Values estimated by a neural network for real and hypothetical materials (not first-principles results):

Crystal	Symmetry	System	Method	Remark	Result
amorphous Hf–Lu–Si–O–N (25.1 at.% Hf, 10.3 at.% Lu, 4.4 at.% Si, 31.9 at.% O and 28.3 at.% N)	-	-	ML-r2SCAN	a learned potential made the glass	static relative permittivity ε_r 20.6
monoclinic Na2SrPu6Tl3Br24	P2_1	-	ML-r2SCAN+rVV10	-	predicted bandgap energy 0.00 eV
tetragonal MgGa2O4 (magnesium gallate)	I4_1/amd	-	ML-r2SCAN	without LO-TO splitting	maximum zone-center phonon frequency (no LO-TO splitting) 703 cm⁻¹
triclinic MgV2ZnOF9	P-1	-	ML-r2SCAN+U	-	electron effective mass 17.1 m_0
amorphous Sr15.2Al9.9Si9.5La6.6O58.8	-	-	an ML model of a learned potential	-	density 4.04 g/cm^3
Sc2MnIn	P4/mmm	Mn and Sc on each other's sites, charge: 0	ML-r2SCAN	-	site-exchange energy for two neighboring atoms 1.03 eV
triclinic BaSrAlTaO6	P-1	for T = 300 K	ML-r2SCAN	-	phonon thermal conductivity of the isotopically pure crystal 4.8 W/m-K
cubic Ba2IrPtZn6(110) surface	Fm-3m	-	an ML model of the study of adsorption in HSE06+D4 (starting from r2SCAN+rVV10's structures)	-	E_ads(O) from HSE06+D4 -0.63 eV
V5Ge3	I4/mcm	Ge and V on each other's sites, charge: 0	ML-r2SCAN	-	site-exchange energy for two neighboring atoms 2.89 eV
amorphous SiO2/HfO2 with an oxide layer of 75% Pm and 25% Ti	-	-	ML-r2SCAN	a learned potential made the glass; this method failed a lab check; the HfO2 is largely crystalline	ΔV_th -0.407 V
Fm-3m LiBr(110)/I-42m Zr3GeO8(101) heterostructure	-	-	ML-r2SCAN+rVV10 with HSE06 band edges	-	valence-band edge of LiBr above that of Zr3GeO8 1.03 eV
tetragonal Zr2Zn2SeF17	I-4m2	-	ML-HSE06	-	predicted bandgap energy 1.53 eV
cubic IrAs3 (iridium triarsenide)	Im-3	As-site Cr, under the most favorable growth conditions for the defect	ML-r2SCAN with HSE06 band edges	further charges may be stable	formation energy (E_F = E_g/2) 1.48 eV
tetragonal TiCo3PdRh8Au3	I-4m2	-	ML-r2SCAN	-	B_0 212 GPa
Zr6PdP2	P-62m	(20-21) surface	ML-r2SCAN	-	WF 3.71 eV
PbTi0.25Ge0.75O3/CaSnO3 grown on NaTa0.5Sb0.5O3(001)	-	-	an ML model of a dielectric-dependent hybrid+SOC	this method failed a lab check	valence-band edge of PbTi0.25Ge0.75O3 above that of CaSnO3 1.70 eV
tetragonal Hf8Sc6B6As5Ir17	P4/mbm	-	ML-r2SCAN	-	B_0 221 GPa
rhombohedral Cr4GaTe2S6	R3	-	ML-r2SCAN+rVV10	-	formation energy per atom -0.80 eV atom⁻¹
Cd8Ga7MoO16	R-3m	(0001) surface	ML-r2SCAN	-	surface energy 0.51 J m⁻²
YH2	Fm-3m	(110) surface	ML-r2SCAN	-	WF 1.93 eV
tetragonal Al2WO6	P4_2/mnm	-	ML-r2SCAN	without LO-TO splitting	maximum zone-center phonon frequency (no LO-TO splitting) 906 cm⁻¹
triclinic Si2P2SeS3	P-1	migration of the Se vacancy, ion charge: 1, path: the easiest	ML-HSE06 on a learned potential's paths	-	migration barrier E_m 1.12 eV
orthorhombic SrHg2O3	Immm	-	ML-r2SCAN	-	electron effective mass 0.35 m_0
crystalline Zr3PbC4 on amorphous HfO2 with 4.5 O/nm² between them	-	-	ML-r2SCAN	a learned potential made the glass; this method failed a lab check	EWF 3.67 eV
Mg3V2O5	P63mc	(11-20) surface, from the bulk band edges	ML-r2SCAN	-	ionization energy 2.80 eV
monoclinic Hf3H9BF3As	P2_1/m	-	ML-r2SCAN+rVV10	-	electron effective mass 0.81 m_0
BaIn2Cu2S5	Pmc21	Cr on Cu's site	ML-r2SCAN with HSE06 band edges	further charges may be stable	ε(+1/0) − E_v 0.98 eV
monoclinic C16H14(100) surface	C2/c	-	ML-r2SCAN+rVV10	-	ionization energy 4.80 eV
cubic Rb2LiWF6	Fm-3m	-	ML-r2SCAN+U	-	electron effective mass 0.68 m_0
Fm-3m PbS(100) covered by R-3m B6P(01-12), lattice match 2	-	-	ML-r2SCAN+rVV10	this method failed a lab check	interfacial work of separation 1.75 J m⁻²
Cs3NaMnF6	R-3c	-	ML-r2SCAN+U+rVV10 and HSE06	-	static ε_r 7.2
orthorhombic SbMoNO4	Iba2	-	ML-DD-RSH-CAM with spin-orbit coupling	-	predicted bandgap energy 3.95 eV